Rough figures, taken from calculations and perturbed at random.

The approximate DFT-r2SCAN value of the transition level above valence band (-2/-4) for a vacancy of In next to interstitial F in bixbyite In2O3 (Ia-3) (remark: v_In–F_i(-2) can rearrange into a lower defect; the host may rearrange around v_In–F_i(-2); v_In–F_i(-4) may not be converged; v_In–F_i can rearrange into a lower defect; at or just beyond a band edge in HSE06) is about 2.4 eV.
Approximate DFT-HSE06 puts the binding energy (positive if they attract) (C_Si(-2) + Hf_Si(-1) → C_Si–Hf_Si(-3)) for the (C_Si–Hf_Si) defect complex in beta-Si3N4 (P6_3/m) at about 1.69 eV.
The hole barrier for a WC-type ZrTe(10-10)/orthorhombic SiS2(010) Schottky contact (remark: this method failed a lab check: a barrier's change between two metals on one substrate), according to approximate r²SCAN+rVV10 with HSE06 band edges, is about 2.35 eV.
Q: What is the approximate r²SCAN+rVV10 with HSE06 band edges conduction offset (film less substrate) for a film of tetragonal Ba2ZrO4(110) on monoclinic Nb2O5(100)? A: about 1.39 eV.
The short answer is that the approximate DFT-r2SCAN unrelaxed work of separation for crystalline Nb/a-ZrO2, with 4.5 O/nm² at the interface (remark: a learned potential made the glass) is about 3.50 J/m².
At the approximate PBE0 level, the transition level above valence band (+2/0) for F on O's site next to interstitial H in rhombohedral LaAlO3 (R-3c) is 3.7 eV.
The approximate r²SCAN with hybrid band edges value of the hole barrier for amorphous Al0.6Ti0.4O1.7 on 4H-SiC (remark: a learned potential made the glass) is 2.8 eV.
[approximate HSE06 with spin–orbit coupling] The hole barrier from the first layer into the second for an In0.75Al0.1875Ga0.0625As0.5P0.5/InP heterostructure on a (001) InP substrate is about 0.2 eV.
[approximate DFT-HSE06] The segregation energy (from the interior of Ge) for bismuth occupying the germanium site at the interface of GaAs grown on (001)-oriented germanium (1.55×10¹⁴/cm²) is about -0.11 eV.
Within the approximate DFT-r2SCAN approximation, the lowest energy found relative to the nearest pair (charge -2, 4.54 Å apart) for In on Hf's site next to In on Hf's site in monoclinic HfO2 (P21/c) takes the value -0.27 eV.
The entry for Co migration by the interstitial mechanism in HfO2 (P21/c, monoclinic, charge +2, unpaired electrons: 1) (remark: If the spin changes on the way, to 3 unpaired electrons, the barrier in r2SCAN could be as low as 3.10 eV; If the spin changes on the way, to 3 unpaired electrons, the barrier in HSE06 could be as low as 2.89 eV) records the approximate DFT-HSE06 migration barrier (along [1 0 1]) as 3.36 eV.
In the case of the (F_O–N_i) defect complex in monoclinic HfO2 (P2_1/c) (remark: F_O–N_i can rearrange into a lower defect), the transition level above valence band (+3/+2) from approximate PBE0 is about 2.61 eV.
Within the approximate DFT-HSE06 approximation, the transition level below conduction band (-2/-3) for the (Sc_Hf–Ti_Hf) defect complex in HfZrO4 (Pc, alloy with ordered site occupancy) takes the value 0.46 eV.
We consider an orthorhombic PtGe2(110)/half-Heusler LiAlSi(110) Schottky contact (remark: this method failed a lab check: a barrier's change between two metals on one substrate), for which the approximate r²SCAN+rVV10 with HSE06 band edges hole barrier is about 0.30 eV.
According to approximate HSE06 with spin–orbit coupling, the electron barrier from the first layer into the second for an AlAs/GaSb0.25As0.75 heterostructure on a (001) AlAs substrate equals about -0.17 eV.
Approximate r²SCAN+rVV10 with HSE06 band edges predicts the conduction offset (film less substrate) for a film of anti-Ruddlesden–Popper Ca4Bi2O(001) on orthorhombic GeAsSe(001) to be 1.7 eV.
Checked the approximate DFT-r2SCAN transition level above valence band (+1/0) for N on O's site next to N on O's site in alpha-quartz SiO2 (P3221) (remark: the host may rearrange around N_O–N_O(0); N_O–N_O(0) may not be converged) and got about 1.77 eV.
